Approximate values: calculated results with some random noise added.

At the approximate PBE0 level, the transition level above valence band (-1/-2) for a pair made of carbon substituting for nitrogen and titanium substituting for silicon in β-silicon nitride is 5.7 eV.
Note that the approximate r2SCAN migration barrier (along [0 1 0]) for migration of the beryllium interstitial in β-gallium(III) oxide (q=+2) is 0.8 eV.
The binding energy (positive if they attract) (Fermi level at the conduction band's bottom) that approximate HSE06 assigns to a pair made of yttrium substituting for aluminum and a vacant oxygen site in α-aluminum oxide is 1.6 eV.
Using approximate r2SCAN with HSE06 band edges, we find that the hole barrier for LaRu2 on an AlN(0001) substrate (remark: this method failed its lab check) is 2.67 eV.
In the case of a pair made of magnesium substituting for aluminum and yttrium substituting for aluminum in α-aluminum oxide, the transition level above valence band (0/-1) from approximate r2SCAN is 0.21 eV.
Estimated electron barrier for TaSi2 on a Si(100) substrate, with segregated Mo (remark: this method failed its lab check) (approximate r2SCAN with HSE06 band edges): about 0.36 eV.
If approximate HSE06 is used for B migration by the vacancy mechanism in AlN (P63mc, wurtzite, on Al's site, paired with a vacancy of Al, charge -3), the resulting migration barrier (within the (0 0 1) plane) is about 1.79 eV.
